Calculated results with some random noise added

TiO$_2$ (I4$_1$/amd), Sb interstitial migration, anatase, +5 charge state; approximate r2SCAN (remark: In r2SCAN a form with the displaced host atom further from the guest, or the host further rearranged, lies up to 0.4 eV below the lowest compact form); migration barrier in all three dimensions 2.17 eV
ZnTe (F$\bar{4}$3m), Ge interstitial migration, zinc-blende, neutral; approximate r2SCAN (remark: The lowest form's or the saddle's largest moves, in the smaller cell and then in HSE06, add up to over 0.8 Å, so HSE06's value is less sure); migration barrier in all three dimensions 0.15 eV
TaLiO$_3$ (R3c), Br interstitial migration, rhombohedral, +1 charge state; approximate HSE06; barrier to migration in the [1 2 $\bar{1}$] direction 1.03 eV
Ge (Fd-3m), Cl migration by the interstitial mechanism, diamond-cubic, charge +1; approximate r2SCAN; migration barrier in all three dimensions 2.53 eV